| Formula | Space group | Case | Method | Remark | Result |
|---|---|---|---|---|---|
| As₂MnSr₂ | Ibam | T = 300 K | ML-r2SCAN | - | lattice thermal conductivity κ_pure of isotopically pure material 2.65 W/(m·K) |
| As₂CaMn₂ | P-3m1 | (01-13) surface plane | ML-r2SCAN | - | ionisation energy 3.95 eV |
| film of Sc₃Si₅ on ZnO(10-10) | - | - | ML-r2SCAN with HSE06 band edges | this method failed a lab check | n-type barrier height -0.36 eV |
| Ba3ZnO4 | R-3c | - | ML-r2SCAN | without LO-TO splitting | highest-frequency Γ mode without LO–TO splitting 575 cm^-1 |
| a-GeO₂-Ta₂O₅ (28.2 mol% Ta₂O₅, balance GeO₂) | - | - | ML-r2SCAN with HSE06's shift | a learned potential made the glass; this method failed a lab check | predicted Tauc-plot optical bandgap 5.00 eV |
| I₂Nb₂Tl | P-3m1 | - | ML-r2SCAN+rVV10 | - | K0 34.8 GPa |
| a-As₁₅Ga₈S₇₇ | - | - | ML-r2SCAN+D3 | a learned potential made the glass | predicted electronic gap not counting tail states 1.84 eV |
| NaTaO₃/LaAl₀.₇₅Lu₀.₂₅O₃ heterojunction, (001) orientation, at the in-plane lattice constant of SrTiO₃ | - | - | an ML model of a dielectric-dependent hybrid+SOC | this method failed a lab check | conduction band step from NaTaO₃ to LaAl₀.₇₅Lu₀.₂₅O₃ 2.13 eV |